# Predictions of a model fitted to DFT for known or invented materials (not first-principles results)

As3 Be2 Ge2 P1 (space group C2, #5), O_As, growth conditions giving the lowest defect formation energy by ML-r2SCAN with HSE06 band edges (remark: further charges may be stable) → E_f(q = +1, EF = E_VBM) 3.79 eV
GaIn3P4 (space group P-43m), P on In's site, in the growth that favours it most by ML-r2SCAN with HSE06 band edges (remark: further charges may be stable) → E_f(q = +1, EF = E_VBM) 0.86 eV
TaON (space group C2/m), C on N's site, in the growth that favours it most by ML-r2SCAN with HSE06 band edges (remark: further charges may be stable) → E_f(q = +1, EF = E_VBM) 2.03 eV
Be1 Hg1 Te2 (space group I4̄2d, #122), Ptᵢ, growth conditions giving the lowest defect formation energy by ML-r2SCAN+rVV10 with HSE06 band edges (remark: further charges may be stable) → E_f(q = +1, EF = E_VBM) 1.81 eV
Be2 Cd1 S3 (space group Cc, #9), v_Cd, growth conditions giving the lowest defect formation energy by ML-r2SCAN with HSE06 band edges (remark: further charges may be stable) → E_f(q = +1, EF = E_VBM) 2.01 eV
Cd1 Te4 Zn3 (space group P4̄3m, #215), Al_Zn, growth conditions giving the lowest defect formation energy by ML-r2SCAN+rVV10 with HSE06 band edges (remark: further charges may be stable) → E_f(q = +1, EF = E_VBM) -0.86 eV
Cd1 K1 Sb1 (space group P4/nmm, #129), Nd_Cd, growth conditions giving the lowest defect formation energy by ML-r2SCAN+rVV10 with HSE06 band edges (remark: further charges may be stable) → E_f(q = +1, EF = E_VBM) 0.64 eV
Al1 O4 V1 (space group P1̄, #2), F_Al, growth conditions giving the lowest defect formation energy by ML-r2SCAN with HSE06 band edges (remark: further charges may be stable) → E_f(q = +1, EF = E_VBM) 3.02 eV
F1 K5 Nd2 O13 Si4 (space group P2₁/m, #11), C_O, growth conditions giving the lowest defect formation energy by ML-r2SCAN with HSE06 band edges (remark: further charges may be stable) → E_f(q = +1, EF = E_VBM) 1.65 eV
Li1 Mo1 Na1 O4 (space group Cc, #9), Hᵢ, growth conditions giving the lowest defect formation energy by ML-r2SCAN with HSE06 band edges (remark: further charges may be stable) → E_f(q = +1, EF = E_VBM) -2.25 eV
Ag1 Cd2 Fe1 S4 (space group I4̄2m, #121), In_Cd, growth conditions giving the lowest defect formation energy by ML-r2SCAN with HSE06 band edges (remark: further charges may be stable) → E_f(q = +1, EF = E_VBM) -0.95 eV
O3 Y2 (space group Ia3̄, #206), Cl_O, growth conditions giving the lowest defect formation energy by ML-r2SCAN with HSE06 band edges (remark: further charges may be stable) → E_f(q = +1, EF = E_VBM) -2.85 eV